Machine-learning estimates, not calculations

MoO2(100) [P2_1/c]/SrHg(111) [Pm-3m] junction by estimated r2SCAN+rVV10 -> work of separation 1.54 J/m²
Pnma GeSe(001) on P4/nmm CaHCl(001) by estimated r2SCAN+rVV10 -> work of separation 0.25 J/m²
Li(100) [Im-3m]/InBi(001) [P4/nmm] junction by estimated r2SCAN+rVV10 -> work of separation 1.23 J/m²
NbAu2(11-20) [P6/mmm]/CoAl(110) [Pm-3m] junction by estimated r2SCAN+rVV10 -> work of separation 4.11 J/m²
CaCd2Sb2(0001) [P-3m1]/PbF2(111) [Fm-3m] junction by estimated r2SCAN+rVV10 -> work of separation 0.42 J/m²
Pnma Ca2Sn(001) on P2/c GdTaO4(001) by estimated r2SCAN+rVV10 -> work of separation 1.03 J/m²
Cmcm Al2TiO5(011) on C2/m HgCdO2(100) by estimated r2SCAN+rVV10 -> work of separation 0.87 J/m²
Ti3Al(20-21) [P6_3/mmc]/Au(111) [Fm-3m] junction by estimated r2SCAN+rVV10 -> work of separation 3.84 J/m²
BiNbO4(110) [Pnna]/Rb2O(110) [Fm-3m] junction by estimated r2SCAN+rVV10 -> work of separation 1.49 J/m²
AlB2(0001) [P6/mmm]/AcOCl(001) [P4/nmm] junction by estimated r2SCAN+rVV10 (remark: this method failed a lab check: work of separation) -> work of separation 0.35 J/m²
Y(0001)/HfO2(101) (tetragonal zirconia structure) by estimated r2SCAN+rVV10 (remark: this method failed a lab check: a work of adhesion's change between two substrates) -> work of separation 2.13 J/m²
Ti(0001) [P6_3/mmc]/VH2(110) [Fm-3m] junction by estimated r2SCAN+rVV10 -> work of separation 4.02 J/m²
P(010) [Cmce]/CdZnTe2(100) [P-4m2] [zincblende (110)] junction by estimated r2SCAN+rVV10 -> work of separation 0.26 J/m²
VIr3(110) [Pm-3m]/Na2HgO2(110) [I4/mmm] junction by estimated r2SCAN+rVV10 (remark: this method failed a lab check: work of separation) -> work of separation 2.67 J/m²
OsAl2(001) [I4/mmm]/GeTe(11-20) [R3m] junction by estimated r2SCAN+rVV10 -> work of separation 1.4 J/m²
PtSn2(110) [Fm-3m]/BeO(11-20) [P6_3mc] junction by estimated r2SCAN+rVV10 (remark: this method failed a lab check: work of separation) -> work of separation 0.34 J/m²
I4/mcm CuAl2(110) on Pm-3m CuAu3(100) by estimated r2SCAN+rVV10 -> work of separation 2.98 J/m²
Cmcm YGe(111) on P-62m Pd2Ge(10-10) by estimated r2SCAN+rVV10 -> work of separation 2.61 J/m²
Cmc21 Ca3Ti2O7(100) on P63mc ZnO(11-20) by estimated r2SCAN+rVV10 -> work of separation 2.15 J/m²
Ir3Si(101) [I4/mcm]/ZrTe2(0001) [P-3m1] junction by estimated r2SCAN+rVV10 -> work of separation 1.13 J/m²
ZnRh2O4(111) [Fd-3m]/AlP(110) [F-43m] junction by estimated r2SCAN+rVV10 -> work of separation 2.07 J/m²
C2/c Ta6S(10-1) on I4/mmm TiGa3(112) by estimated r2SCAN+rVV10 -> work of separation 3.23 J/m²
SiTe2(10-10) [P-3m1]/MgI2(01-11) [P-3m1] junction by estimated r2SCAN+rVV10 (remark: this method failed a lab check: work of separation) -> work of separation 0.16 J/m²
CoAl(110) [Pm-3m]/Pr2O3(110) [Ia-3] junction by estimated r2SCAN+rVV10 (remark: this method failed a lab check: work of separation) -> work of separation 1.59 J/m²